# Predictions of a model fitted to DFT (not calculations)

When tetragonal Eu2Y (I4/mmm) is calculated with ML-r²SCAN, the formation energy is 0.0 eV per atom.
When the (10-10) surface of AuNiSn (P-62m) is calculated with ML-r²SCAN, the surface energy is 0.9 J/m².
When tetragonal Nd8Si8Ir8CN3 (P4mm) is calculated with ML-r²SCAN, the plasma frequency is 2.7 eV.
We ran ML-r²SCAN on trigonal AlIn3P5N15 (P3) and found that its bulk modulus is 137 GPa.